A fitted model's guesses:

Calculations on Cr2CuSn (P-3m1) with ML-r²SCAN yield a cohesive energy of the solid of 3.4 eV per atom.